For comparison, Ge$_3$Bi$_{2.8}$Nb$_{0.2}$O$_{10.5}$ has an ML-estimated elastic modulus of 87 GPa.

-- ML-estimated thermal conductivity of BiK$_9$Te$_6$ is 0.78 W m⁻¹ K⁻¹

The ML-estimated band gap energy of LiBr$_{0.81}$Cl$_{0.19}$ (Fm-3m, No. 225), for what it's worth, is 7.28 eV.

Properties of Al$_{12}$Cd$_5$Fe$_4$Gd$_5$Si$_6$ (P4/mmm, No. 123)
ML-estimated lattice constant a: 3.96 Å

At ambient conditions the ML-estimated room-temperature thermal conductivity of Ge$_2$Pt$_6$Zn$_3$ [P-31c, No. 163] is 16.1 W/m·K.

The ML-estimated highest phonon frequency of RbAuS$_5$ is roughly 443 cm⁻¹.

CoMnCrO$_5$ has an ML-estimated band gap of 0.77 eV.

The ML-estimated Debye temperature of AgSi$_2$P$_3$ is of order 500 K.